Estimates, from a fitted model

For each compound: ML-estimated coefficient of linear thermal expansion [10⁻⁶/K]; ML-estimated shear modulus [GPa]
Y2Pd2O7 [#227], 7.7 93
CaIn6O17Pt3Zn, 9.1 62
Cs2EuMn3In2Te8, 17.9 9.7
Zr2SO, 9.8 74
Mn0.05Cr0.95, 8.1 113
Ir5Si3, 9.1 105
Cs6KCd4ICl14, 28.8 8.7
AlRuO4, 5.6 103
Ho2AlB, 11.3 43.5
VC2, 6.9 164
Y2NiO4, 11.3 71
Al2.01SiO4.43F1.72H0.28, 7.4 108
Ti0.852Nb0.232Al0.8427In0.0733, 10.2 74
Y3FeO6, 8.9 66
N6Ge2Au, 10.6 47.8
Cs2TeS4, 30.9 7.6
Hf0.9Zr0.1C0.98, 7.1 190
KAl3H10, 14.7 23.0
RbCa3FeH9, 17.8 27.3
SnAg, 19.1 20.5
Cu2Os2O7, 5.6 71
K(RhS)2, 23.1 24.7
Yb2Ti2Dy4Si4O21, 5.3 75
Ca3GaPO7, 10.9 44.4
Rb2BaO2, 20.7 14.3
KHfBSe4, 18.6 12.4
Ba3InCrO6, 12.2 52
Yb2C2S7, 13.5 15.4
Ca3Sn [#63], 20.0 20.3
In0.539Ta0.15Nb2.85Te4 [#176], 11.9 37.0
CsTiPO5, 9.3 51
V3Sc2N7, 8.1 91